Crystal & Symmetry & System & Theory & Remark & Result \\
\hline
Sr$_{3}$Ag$_{2}$In$_{4}$ & C2/m & - & ML-r2SCAN & - & shear modulus of elasticity 22.4 GPa \\
Hg$_{2}$TeS & R3m & - & ML-HSE06 & - & estimated band gap 0.00 eV \\
Y$_{2}$IrPtAl$_{4}$ & P2/m & - & ML-r2SCAN & - & plasma frequency ω$_{p}$ 4.02 eV \\
Mg$_{3}$Al$_{2}$Ga$_{7}$CoRh & P3m1 & - & ML-r2SCAN & - & shear modulus of elasticity 39.5 GPa \\
Sb$_{53}$S$_{37}$Ga$_{10}$ glass & - & - & ML-r2SCAN+D3 & a learned potential made the glass & energy of formation (E$_{form}$) -0.20 eV/atom \\
Cu(001) on YTaO4(−111) (M′-fergusonite structure) & - & - & ML-r2SCAN+rVV10 with HSE06 band edges & - & n-type barrier height 1.63 eV \\
Hf2MnIn3 & R-3m & - & ML-r2SCAN, from the Fermi surface & - & direction-averaged plasma frequency 2.68 eV \\
monolayer MoSe2 on Ti3C2Cl2 & - & - & ML-r2SCAN+rVV10 with HSE06 band edges & this method failed a lab check & n-type barrier height 0.82 eV \\
NbMnRu$_{2}$ & Fm-3m & - & ML-r2SCAN & - & estimated band gap 0.00 eV \\
Rb12NpO7 & R-3 & (0001) surface & ML-r2SCAN+rVV10 & - & work function 2.41 eV \\
Zr$_{2}$Ru$_{5}$Si$_{2}$Au & P4/mbm & - & ML-r2SCAN & - & plasma frequency ω$_{p}$ 2.82 eV \\
ZrNb$_{5}$N$_{5}$ & C2/m & (100) slab & ML-RPBE & - & DFT (RPBE) adsorption energy for O* -1.67 eV \\
Ca & Im-3m & isolated Co solute atom & ML-r2SCAN & - & solution enthalpy referenced to the pure solute element 1.10 eV \\
Te$_{68}$In$_{22}$Se$_{10}$ glass & - & - & ML-r2SCAN+rVV10 & a learned potential made the glass & formation energy relative to the pure elements -0.16 eV/atom \\
MnAs on ZnSe(001) & - & - & ML-r2SCAN & - & interfacial energy 1.72 J/m² \\
GaN/a-Y$_{0.7}$Tb$_{0.3}$O$_{1.5}$ interface & - & - & ML-r2SCAN with hybrid band edges & a learned potential made the glass; this method failed a lab check; 4f levels left out & E$_{c}$(Y$_{0.7}$Tb$_{0.3}$O$_{1.5}$) - E$_{c}$(GaN) 1.31 eV \\
Si/In$_{0.0625}$Al$_{0.5}$Ga$_{0.4375}$As$_{0.8125}$P$_{0.1875}$ heterostructure, pseudomorphic on GaAs(001) & - & - & ML-HSE06 + SOC & this method failed a lab check & E$_{v}$(Si) - E$_{v}$(In$_{0.0625}$Al$_{0.5}$Ga$_{0.4375}$As$_{0.8125}$P$_{0.1875}$) 0.21 eV \\
Li3Cd6In6PS15 & Fd-3m & - & ML-r2SCAN & - & r2SCAN-calculated ε$_{inf}$ 6.66 \\
TiMnAuP & P4/nmm & (100) surface & ML-r2SCAN & - & work function 4.21 eV \\
Zr$_{2}$TaC$_{2}$ & Pmmm & - & ML-r2SCAN & - & K$_{0}$ 197 GPa \\
Bi$_{2}$O$_{3}$-ZrO$_{2}$-TeO$_{2}$ glass (34.8 mol% TeO$_{2}$ and 24.2 mol% Bi$_{2}$O$_{3}$, balance ZrO$_{2}$) & - & - & ML-r2SCAN+rVV10 & a learned potential made the glass & tensile modulus 58 GPa \\
Na$_{8}$Fe & I4/mmm & (301) slab & ML-r2SCAN+rVV10 & - & work function 2.76 eV \\
Ti$_{2}$AlC contact to 3C-SiC(110) & - & - & ML-r2SCAN & - & interfacial energy 0.49 J/m² \\
Cs$_{3}$Sn$_{2}$I$_{2}$Br$_{5}$ & I4/mmm & - & ML-HSE06 & - & estimated band gap 1.39 eV \\